Estimated by a model fitted to DFT

1. monoclinic ZrO2, nearest-neighbour configuration of the Se_O substitutional defect and the Ag-on-Zr substitution: estimated HSE06 (remark: shallow levels aren't counted) thermodynamic charge transition level (+4/+3) from the valence band 0.46 eV
2. cubic Y2O3 [Ia-3], vacancy left by a missing Y atom adjacent to the Ag_Y substitutional defect: estimated HSE06 (remark: shallow levels aren't counted) transition level above valence band (-4/-5) 2.99 eV
3. 4H-SiC, silicon substituting for carbon paired with an extra, interstitial chlorine atom: surrogate HSE06 (remark: shallow levels aren't counted) E(+1/-1) − E_VBM 2.6 eV
4. w-AlN, nearest-neighbor pair of an Al vacancy and substitutional Nb on the Al sublattice: ML-HSE06 (remark: shallow levels aren't counted) energy of the -1/-2 transition above the valence band top 4.62 eV
5. rutile TiO2, substitutional S on the O site with the K_i defect as its nearest neighbour: surrogate HSE06 (remark: shallow levels aren't counted) +3/+1 level, VBM-referenced 1.51 eV
6. wurtzite BeO, Ti on Be's site next to Zn on Be's site: surrogate HSE06 (remark: shallow levels aren't counted) transition level above valence band (0/-2) 8.04 eV
7. hexagonal La2O3, first-neighbour pair formed by the Co_i defect and Al at a site normally held by La: ML-HSE06 (remark: shallow levels aren't counted) thermodynamic charge transition level (+1/0) from the valence band 4.08 eV
8. zinc-blende ZnTe, W on the Zn sublattice in the first coordination shell of Fe at a site normally held by Zn: ML-HSE06 (remark: shallow levels aren't counted) ε(0/-1) − E_V 1.98 eV
9. zinc-blende InP, nearest-neighbor pair of Be substituting for In and substitutional B on the In sublattice: estimated HSE06 (remark: shallow levels aren't counted) +1/-1 level relative to the VBM 0.07 eV
10. rutile SnO2, Ca at a Sn site next to La in place of one Sn atom: surrogate HSE06 (remark: shallow levels aren't counted) location of ε(+1/0) above the valence band edge 0.61 eV
11. monoclinic HfO2, one Be atom in place of a host Hf atom in the first coordination shell of Ba at a site normally held by Hf: ML-estimated HSE06 (remark: shallow levels aren't counted) transition level above valence band (-3/-4) 2.68 eV
12. diamond cubic Si, defect pair of substitutional P and vanadium at an interstitial site: surrogate HSE06 (remark: shallow levels aren't counted) (+1/0) defect level above the top of the valence band 0.82 eV
13. β-Si3N4, complex of substitutional La on the Si sublattice and Zr in place of one Si atom: estimated HSE06 (remark: shallow levels aren't counted) 0/-1 level, VBM-referenced 1.36 eV
14. α-quartz SiO2, Mg_Si-N_i pair: estimated HSE06 (remark: shallow levels aren't counted) ε(+2/+1) referenced to the valence band edge 0.56 eV
15. bixbyite Sc2O3, interstitial Na atom in the first coordination shell of Hf on the Sc sublattice: surrogate HSE06 (remark: shallow levels aren't counted) ε(+2/0) − E_V 4.87 eV
16. wurtzite GaN [P63mc], Y on Ga's site next to interstitial N: ML-estimated HSE06 (remark: shallow levels aren't counted) position of the 0/-1 level above the VBM 2.41 eV
17. corundum (Al2O3), Be_Al-N_O complex: surrogate HSE06 (remark: shallow levels aren't counted) transition level above valence band (-1/-2) 3.9 eV
18. zinc-blende GaSb [F-43m], nearest-neighbor pair of nitrogen at an antimony site and fluorine on the antimony site: estimated HSE06 (remark: shallow levels aren't counted) location of ε(+2/+1) above the valence band edge 0.22 eV
19. litharge-type SnO, As on Sn's site next to B on Sn's site: ML-HSE06 (remark: shallow levels aren't counted) energy of the +1/0 transition above the valence band top 0.26 eV
20. crystalline InGaZnO4, with Ga and Zn ordered in rows, 1NN complex of Y at a site normally held by Ga with the Al-on-Ga substitution: surrogate HSE06 (remark: shallow levels aren't counted) +1/0 level, VBM-referenced 0.11 eV
21. cubic AlAs, substitutional Li on the Al site and one Si atom in place of a host Al atom side by side: ML-estimated HSE06 (remark: shallow levels aren't counted) transition level above valence band (0/-1) 0.44 eV
22. 2H-WSe2, Be_W substitutional defect directly beside O occupying one Se site: estimated HSE06 (remark: shallow levels aren't counted) transition level above valence band (0/-1) 0.34 eV
23. rutile GeO2 [P42/mnm], Ag on Ge's site next to Zn on Ge's site: ML-predicted HSE06 (remark: shallow levels aren't counted) transition level above valence band (-3/-4) 2.44 eV
24. molybdenite (MoS2) [P63/mmc], Ge on Mo's site next to Se on S's site: estimated HSE06 (remark: shallow levels aren't counted) position of the 0/-1 level above the VBM 0.26 eV